Machine-learning estimates, not calculations

1. monoclinic HfO2, beryllium at a hafnium site next to tungsten on the hafnium site: ML-HSE06 (remark: shallow levels aren't counted) CBM-referenced depth of ε(-1/-2) 1.61 eV